Surrogate-model predictions

When one Zn atom in place of a host Ge atom paired with the Bi_Ge substitutional defect at nearest-neighbour distance in α-Ge is calculated with surrogate HSE06, the binding energy with pair and constituents neutral is 1.55 eV.

When a complex of La on the Zn sublattice and Sb occupying one Zn site at nearest-neighbour separation in cubic ZnSe is calculated with ML-HSE06 (remark: shallow levels aren't counted), the +1/0 level relative to the VBM is 1.7 eV.

We ran ML-predicted HSE06 on a complex of an Ag atom occupying an Al site and substitutional Ga on the La sublattice in rhombohedral LaAlO3 (space group R-3c) and found that its reaction energy gain for Ag_Al(+1) + Ga_La(0) → Ag_Al–Ga_La(+1) is 0.88 eV.

When the Li_Zr-Cu_i pair in monoclinic ZrO2 is calculated with ML-HSE06 (remark: shallow levels aren't counted), the (-1/-2) level measured from the valence band maximum is 3.27 eV.

When Se on As's site next to Si on Ga's site in zinc-blende GaAs is calculated with surrogate HSE06, the stabilization energy of the pair in Se_As(+1) + Si_Ga(+1) + 2 e⁻ → Se_As–Si_Ga(0) is -0.1 eV.

We ran surrogate HSE06 on the nearest-neighbour configuration of the Cu interstitial and the Sn-on-Al substitution in α-Al2O3 (remark: shallow levels aren't counted) and found that its 0/-2 level relative to the VBM is 7.39 eV.

When the nearest-neighbour configuration of Li on the Ga sublattice and Cd at a site normally held by Ga in zinc-blende GaP is calculated with ML-HSE06, the Fermi-level-dependent binding energy at mid-gap is -0.67 eV.

When Cr_i in the 0 charge state in Si (space group Fd-3m) (diamond-cubic) is calculated with surrogate HSE06, the hopping barrier for long-range diffusion is 1.02 eV.

We ran estimated HSE06 on N at an interstitial site in the first coordination shell of Sc on the Hf sublattice in baddeleyite-type HfO2 and found that its binding energy for all-neutral constituents is 2.57 eV.

When the W interstitial, q = 0 in Si2N2O (orthorhombic) is calculated with ML-HSE06, the rate-limiting migration barrier is 0.9 eV.

When cadmium migration by the vacancy mechanism in La2O3 (space group P-3m1) (hexagonal, on La's site, paired with a vacancy of La, charge -3) is calculated with estimated HSE06, the diffusion barrier is 1.54 eV.

When Be on C's site next to Be on C's site in diamond is calculated with ML-estimated HSE06, the defect-pair binding energy for Be_C(-2) + Be_C(-1) → Be_C–Be_C(-3) is -1.48 eV.